Machine-learning estimates, not calculations

| compound | functional | remark | work of separation (WoS) [J/m2] |
|---|---|---|---|
| TmMg(100) on a Ca<sub>3</sub>Ti<sub>2</sub>O<sub>7</sub>(100) substrate | surrogate r2SCAN+rVV10 | this method failed a lab check: work of separation | 2.07 |